1. URe₂Ga₁₀ (Cmcm, orthorhombic): ML-r2SCAN meta-GGA calculated density 10 g/cm3